Estimated by a model fitted to DFT

ML-r2SCAN+rVV10 run on I4/mmm Pt2Si (100)/P63/mmc Ti2AlN (0001) finished: separation work = 4.82 J/m²
ML-r2SCAN+rVV10 run on P6/mmm LaCu2 (0001)/I-42d CdSnAs2 (110) (remark: this method failed a lab check: work of separation) finished: separation work = 1.73 J/m²
ML-r2SCAN+rVV10 run on TiN (001)–TaSi2 (0001) (C40 structure) interface (remark: this method has passed no lab check, and failed one on pairs that react) finished: ideal work of separation (W_sep) = 2.42 J/m²
ML-r2SCAN+rVV10 run on P6422 TaSi2 (10-10)/Fm-3m CaF2 (111) (remark: this method failed a lab check: work of separation) finished: separation work = 0.95 J/m²
ML-r2SCAN+rVV10 run on I4/m Nb5Te4 (110)/I41/amd Sn (101) finished: separation work = 0.69 J/m²
ML-r2SCAN+rVV10 run on Pnma NiSi (001)/Fm-3m Ca (100) finished: separation work = 2.17 J/m²
ML-r2SCAN+rVV10 run on R-3c Al2O3 (0001)/F-43m InSb (111)B finished: separation work = 1.16 J/m²
ML-r2SCAN+rVV10 run on I4/mcm Mo5Si3 (100)/Cmcm VB (010) finished: separation work = 4.85 J/m²